A beryllium antisite on the mercury site (BeHg) in BeHgMg2Se4 in I-42m (in the growth environment that most promotes this defect) was studied in ML-r2SCAN+rVV10 with HSE06 band edges (remark: further charges may be stable), where its defect formation energy E^f for a mid-gap Fermi level equals 0.20 eV.

Within ML-r2SCAN with HSE06 band edges, a substitutional platinum impurity at the indium site (PtIn) in AlIn2P3 in Imm2 (in the growth environment that most promotes this defect) (remark: further charges may be stable) is found to have a defect formation energy E^f for a mid-gap Fermi level of 2.79 eV.